Estimates, from a fitted model

Columns: ML-estimated thermal conductivity k [W/m·K]; ML-estimated volume per atom [Å³]
P2/m AgPt2S4: 3.75, 18.9
Fe5Pt: 43.1, 12.8
SrGaF5: 2.06, 13.5
La10YbAl3O21: 2.37, 15.7
Ca2.88Fe0.09Mn0.0075Ni0.0225Al2Si3O12: 6.8, 10.4
ScTaO4: 5.1, 11.5
ClF: 1.77, 20
K2SrGeS4: 1.32, 26
Bi3Ir: 2.33, 28
Ge3P4: 8.7, 21
Ta2PdO6: 7.0, 11.8
K3LuPb6I18: 0.290, 41
GaOsSb: 9.1, 19.0
VRhAs: 5.8, 14.3
manganese disilicide: 10.3, 12.2
ErLuO3: 3.53, 13.7
PClO: 3.23, 23
Cs0.1Rb0.9Cl: 1.49, 36
Be0.09Cd0.91Te: 2.02, 32
YCu2BiSe3S2: 0.72, 22
Li6Y3Sc5F30: 3.80, 11.8
CaCo2Ru4O11: 3.61, 10.4
Zr3Pd3P4: 5.2, 15.9
NbInSnSe5: 0.91, 25